Surrogate-model predictions

baddeleyite-type HfO2, Sc_Hf-Te_O complex | ML-HSE06 | energy released by the reaction Sc_Hf(-1) + Te_O(0) → Sc_Hf–Te_O(-1): 0.49 eV